Machine-learning estimates, not calculations

BN (space group P63/mmc), Bi migration by the interstitial mechanism, hexagonal, charge 0; ML-r²SCAN; migration barrier 0.27 eV
tetragonal tin monoxide (space group P4/nmm, no. 129), diffusion of interstitial hydrogen, q = -1; ML-HSE06; migration barrier 0.54 eV
α-aluminum oxide (space group R-3c, no. 167), copper-phosphorus pair (Cu_{i}–P_{O}); estimated HSE06 (remark: shallow levels aren't counted); (+5/+4) defect level above the top of the valence band 0.97 eV
diamond-cubic Ge (space group Fd-3m), Sr on Ge's site next to Zn on Ge's site; surrogate HSE06; association energy (energy released on pairing) for (Sr_{Ge}-Zn_{Ge})′ from Sr_{Ge}^• + Zn_{Ge}′′ 1.25 eV